Predictions of a model fitted to DFT for materials that may not exist (not calculations)

Compound; Symmetry; Functional; Remark; Result
Heusler SnMnRu2; -; ML-DFT (r2SCAN); without LO-TO splitting; highest phonon wavenumber at q = 0 (without LO–TO splitting) 230 cm-1
ordered SnTe0.5Se0.5; Pmc21, no. 26; ML-r2SCAN and r2SCAN+rVV10; -; electronic contribution to the dielectric constant 20.5